Surrogate-model predictions for materials that may not exist (not calculations).

Task: estimate the ML-r²SCAN+U result for the SrNi$_{3}$V$_{2}$O$_{8}$(OH)$_{2}$(0001) surface (space group R-3m) (from the bulk band edges).
Answer: E$_{vac}$ − E$_{VBM}$ 5.22 eV

Task: estimate the ML-HSE result for the ordered RaMg$_{0.5}$Zn$_{0.5}$F$_{4}$(101) surface (space group Pnma) (from the bulk band edges).
Answer: E$_{vac}$ − E$_{VBM}$ 8.26 eV

Task: estimate the ML-HSE result for the ZnCoRhO$_{4}$(001) surface (space group P4$_{1}$22) (from the bulk band edges).
Answer: E$_{vac}$ − E$_{VBM}$ 5.90 eV

Q: What does ML-r²SCAN give for the LiSTaO$_{6}$(110) surface (space group Pbcn) (from the bulk band edges)?
A: The E$_{vac}$ − E$_{VBM}$ is 8.49 eV.

Task: estimate the ML-r²SCAN result for the BaLaBS$_{4}$(001) surface (space group P2$_{1}$/m) (from the bulk band edges).
Answer: E$_{vac}$ − E$_{VBM}$ 3.51 eV

Q: What does ML-r²SCAN+rVV10 give for the (100) surface of CaCd2O3 (space group Imm2) (from the bulk band edges)?
A: The E$_{vac}$ − E$_{VBM}$ is 5.15 eV.

Q: What does ML-r²SCAN+rVV10 give for the CsAlCl$_{4}$(100) surface (space group Imm2) (from the bulk band edges)?
A: The E$_{vac}$ − E$_{VBM}$ is 7.68 eV.

Task: estimate the ML-r²SCAN result for the ordered Al$_{0.5}$Ga$_{0.5}$Sb$_{0.125}$P$_{0.875}$(001) surface (space group Pm) (from the bulk band edges).
Answer: E$_{vac}$ − E$_{VBM}$ 5.29 eV

Task: estimate the ML-r²SCAN result for the (110) surface of Ba2SrMoO6 (space group Fm-3m) (from the bulk band edges).
Answer: E$_{vac}$ − E$_{VBM}$ 5.36 eV

Task: estimate the ML-r²SCAN result for the (102) surface of LaAsS4 (space group P21/c) (from the bulk band edges).
Answer: E$_{vac}$ − E$_{VBM}$ 6.31 eV

Q: What does ML-r²SCAN give for the Mg$_{2}$Zr$_{6}$In$_{7}$Si$_{5}$N$_{23}$(103) surface (space group Fddd) (from the bulk band edges)?
A: The E$_{vac}$ − E$_{VBM}$ is 4.92 eV.

Task: estimate the ML-r²SCAN result for the (11-23) surface of Ce2H4Se (space group R-3m) (from the bulk band edges).
Answer: E$_{vac}$ − E$_{VBM}$ 3.61 eV

Q: What does ML-HSE give for the Sr$_{4}$Ga$_{4}$SnSe$_{12}$(100) surface (space group P-42$_{1}$c) (from the bulk band edges)?
A: The E$_{vac}$ − E$_{VBM}$ is 5.93 eV.

Q: What does ML-r²SCAN+rVV10 give for the TlGdI$_{4}$(110) surface (space group P2$_{1}$/c) (from the bulk band edges)?
A: The E$_{vac}$ − E$_{VBM}$ is 6.41 eV.

Q: What does ML-r²SCAN give for the YNbO$_{4}$(11-1) surface (space group P2/c) (from the bulk band edges)?
A: The E$_{vac}$ − E$_{VBM}$ is 7.41 eV.

Q: What does ML-HSE give for the (0001) surface of ErAlS2 (space group P63/mmc) (from the bulk band edges) (remark: 4f levels left out)?
A: The E$_{vac}$ − E$_{VBM}$ is 4.89 eV.

Task: estimate the ML-HSE result for the TaVRu$_{2}$Sb$_{2}$(12-1) surface (space group Pm) (from the bulk band edges).
Answer: E$_{vac}$ − E$_{VBM}$ 4.63 eV

Task: estimate the ML-r²SCAN+rVV10 result for the (10-11) surface of Tb3CuSnSe7 (space group P63) (from the bulk band edges) (remark: 4f levels left out).
Answer: E$_{vac}$ − E$_{VBM}$ 5.50 eV

Task: estimate the ML-HSE result for the CdGaSbS(11-26) surface (space group R3m) (from the bulk band edges).
Answer: E$_{vac}$ − E$_{VBM}$ 4.98 eV

Task: estimate the ML-HSE result for the Sr$_{5}$LaSc$_{5}$O$_{14}$(10-1) surface (space group C2) (from the bulk band edges).
Answer: E$_{vac}$ − E$_{VBM}$ 5.30 eV

Q: What does ML-r²SCAN give for the (11-1) surface of RbSbO2 (space group C2/c) (from the bulk band edges)?
A: The E$_{vac}$ − E$_{VBM}$ is 4.21 eV.

Q: What does ML-r²SCAN+U give for the KCuHSe$_{3}$O$_{10}$(110) surface (space group C2/c) (from the bulk band edges)?
A: The E$_{vac}$ − E$_{VBM}$ is 7.45 eV.

Q: What does ML-HSE give for the Ra$_{5}$As$_{3}$H(10-11) surface (space group P6$_{3}$/mcm) (from the bulk band edges)?
A: The E$_{vac}$ − E$_{VBM}$ is 2.78 eV.

Task: estimate the ML-r²SCAN+rVV10 result for the Sr$_{3}$O$_{2}$(OH)$_{2}$(11-1) surface (space group P2$_{1}$) (from the bulk band edges).
Answer: E$_{vac}$ − E$_{VBM}$ 4.18 eV

Task: estimate the ML-HSE result for the BaPdTeO$_{6}$(0001) surface (space group P312) (from the bulk band edges).
Answer: E$_{vac}$ − E$_{VBM}$ 4.58 eV

Task: estimate the ML-r²SCAN result for the Zn$_{2}$P$_{2}$O$_{7}$(021) surface (space group C2/m) (from the bulk band edges).
Answer: E$_{vac}$ − E$_{VBM}$ 8.79 eV

Q: What does ML-r²SCAN+rVV10 give for the MgBe$_{8}$P$_{6}$(001) surface (space group P2$_{1}$/m) (from the bulk band edges)?
A: The E$_{vac}$ − E$_{VBM}$ is 4.43 eV.

Task: estimate the ML-r²SCAN+rVV10 result for the (101) surface of NaBaPS4 (space group Pnma) (from the bulk band edges).
Answer: E$_{vac}$ − E$_{VBM}$ 5.19 eV

Task: estimate the ML-r²SCAN result for the Y$_{7}$O$_{7}$Te$_{2}$Cl$_{2}$F(0001) surface (space group R3m) (from the bulk band edges).
Answer: E$_{vac}$ − E$_{VBM}$ 4.13 eV

Task: estimate the ML-HSE result for the CoB$_{2}$S$_{4}$F$_{16}$(10-2) surface (space group P2$_{1}$/c) (from the bulk band edges).
Answer: E$_{vac}$ − E$_{VBM}$ 8.88 eV

Q: What does ML-HSE give for the Lu$_{3}$CoO$_{6}$(1-10) surface (space group P-1) (from the bulk band edges)?
A: The E$_{vac}$ − E$_{VBM}$ is 6.90 eV.

Q: What does ML-r²SCAN+rVV10 give for the (010) surface of Y2NBr2Cl (space group C2/m) (from the bulk band edges)?
A: The E$_{vac}$ − E$_{VBM}$ is 6.11 eV.